Output of a DFT surrogate for materials that may not exist (not simulated directly).

formula	space group	theory	estimated least direct gap with spin-orbit coupling [eV]
trigonal AsCd₂Se₂Y	#164	ML-r²SCAN	1.0
rhombohedral AlCu₃O₆Sc₂	#167	ML-HSE06	3.6